Rough figures, taken from calculations and perturbed at random.

Checked the approximate HSE06 binding energy Eb (energy released on pairing) for Fermi level at the conduction band minimum for substitutional S on the As site neighboring substitutional N on the As site (S_As–N_As) in cubic gallium(III) arsenide (remark: the host may rearrange around N_As–S_As(-1)) and got about 0.0 eV.
What does approximate HSE06 + SOC give for the valence-band edge of InP above that of In0.0625Ga0.9375As0.4375Sb0.5625 of the InP/In0.0625Ga0.9375As0.4375Sb0.5625 interface (substrate: InP(001))? about -1.0 eV.
For reference, the approximate r²SCAN rigid work of separation for a Be3Bi electrode on a-HfSiO4 (remark: a learned potential made the glass) is 1.32 J/m^2.
Turning to Si on Al's site next to Sr on La's site in rhombohedral LaAlO3 (R-3c), the approximate HSE06 binding energy Eb (energy released on pairing) for Si_Al^+1 + Sr_La^0 → (Si_Al–Sr_La)^+1 amounts to about 0.20 eV.
Note that the approximate HSE06 + SOC conduction-band edge of GaAs0.4375P0.5625 above that of Ge for the Ge/GaP0.5625As0.4375 interface (substrate: GaAs(110)) (remark: this method failed a lab check: barrier for electrons) is 0.09 eV.
Applied to a missing As atom neighboring substitutional Sn on the Ga site (v_As–Sn_Ga) in zinc-blende gallium(III) arsenide (remark: Sn_Ga–v_As can rearrange into a lower defect; v_As can rearrange into a lower defect), approximate HSE06 gives the binding energy Eb (energy released on pairing) for neutral defects as 1.74 eV.
With approximate r²SCAN, the partition energy in Si0.5Ge0.5 relative to Ge for the oxygen interstitial defect at the interface formed by Si0.5Ge0.5 on the (001) face of germanium (1.55×10¹⁴ per cm²) (remark: the alloy is an ordered stand-in) is about -1.82 eV.
[approximate HSE06] The migration energy barrier Em parallel to the (0 0 1) plane for Ca migration by the interstitial mechanism in AlN (P63mc, wurtzite, charge +2) is 0.98 eV.
The value we adopt for the approximate r²SCAN metastable ε(-1/-2) − Ev of substitutional La on the Hf site neighboring substitutional Ca on the Hf site (La_Hf–Ca_Hf) in baddeleyite-type hafnia (remark: the host may rearrange around Ca_Hf–La_Hf(-1)) is 1.4 eV.
In the approximate r2SCAN+rVV10 with HSE06 band edges description of a tetragonal Ba4As2O (001)/rhombohedral CaCO3 (10-14) heterostructure, the valence-band edge of Ba4As2O above that of CaCO3 is about 3.7 eV.
Approximate r²SCAN binding energy Eb (energy released on pairing) for v_W^-2 + H_i^0 → (v_W–H_i)^-2 for H in an interstitial position neighboring a missing W atom (H_i–v_W) in 2H-tungsten diselenide: 1.87 eV.
With the approximate r2SCAN+rVV10 with HSE06 band edges functional, the conduction-band edge of CdS above that of MgTe2O5 for a cubic CdS (110)/orthorhombic MgTe2O5 (001) heterostructure works out to -1.58 eV.
Next is substitutional B on the C site neighboring substitutional Al on the Si site (B_C–Al_Si) in 3C-silicon carbide, where approximate r²SCAN puts the ΔE relative to the closest pair (lowest found, q = -2, d = 3.61 Å) at -0.65 eV.
Approximate r²SCAN puts the ΔE relative to the closest pair (lowest found, q = +1, d = 4.74 Å) for N on O's site next to W on Hf's site in HfZrO4 (Pc, an ordered alloy) (remark: a level of N_O–W_Hf may be missing) at 1.25 eV.
In this work, the binding energy Eb (energy released on pairing) for neutral defects for Si on In's site next to Te on As's site in CuAu-I ordered InGaAs2 (P-4m2, an ordered alloy) at the approximate HSE06 level is -0.5 eV.
Approximate HSE06 predicts the E(solute at interface) − E(solute in bulk Al0.5Ga0.5As) for the Fe-on-Al or Fe-on-Ga substitutional defect at the interface of Al0.5Ga0.5As on (001) GaAs (1.56×10¹⁴ per cm²) to be 0.0 eV.
